Wherever a method is named below, the value is a machine-learned estimate of what it would give, not a calculation or measurement. Some random noise has been added.

The ML-estimated r2SCAN functional places the segregation energy (dopant energy at the best interface site minus that inside the semiconductor) for interstitial Zn at the buried interface of W5Si3-covered Si(111) (remark: an idealized interface) at -2.05 eV.
When a single Ru interstitial paired with substitutional Sb on the Si site at nearest-neighbour distance in SiGe, ordered as zinc blende (the real alloy is random) is treated with ML-estimated HSE06, the defect binding energy (pair and separate parts all uncharged, positive means bound) is 0.3 eV.
With exchange and correlation described by ML-estimated r2SCAN, the impurity-modified work of separation for Sn(100)/B-ended aluminium diboride-type ZrB2(0001) with 6.2 atoms of F per square nanometre between film and substrate (remark: not checked against measurements) is 1.41 J/m².
Property: film-substrate work of separation (including relaxation, with the impurity remaining on the surface where it is more stable); system: the interface between Bi(0001) and NiSi2(110) (fluorite structure) containing 1.2e15 atoms/cm² of H (remark: not checked against measurements); ML-estimated r2SCAN value: about 0.2 J/m².
For the C_i defect at the boundary between Si(111) and a film of TiPt3 (remark: an idealized interface), ML-estimated r2SCAN gives the best-site segregation energy as -3.59 eV.
Here the neutral-state binding energy for Pt on a host lattice site directly beside one Al atom in an interstitial position in germanium is given by ML-estimated HSE06 as 2.6 eV.
The value we adopt for the ML-estimated HSE06 defect-defect binding energy of a defect pair in Ge (Fd-3m) with the F interstitial next to the Cl_i defect (remark: all defects neutral) is 0.8 eV.
For the binding energy (neutral pair relative to its separate neutral parts, positive if bound) of interstitial Co and one Pt atom in place of a host Si atom on neighbouring sites in SiGe, ML-estimated HSE06 yields 1.2 eV.
